formula & symmetry & theory & average phonon frequency ⟨ω⟩ [cm-1] \\
\hline
ScSe$_{3}$Sn & P2$_{1}$/m, no. 11 & ML-r2SCAN+rVV10 & 138 \\